Formula; Symmetry; System; Theory; E_vac − EF [eV]
LaCoSn3; Cmmm; (010) surface; ML-r²SCAN; 4.50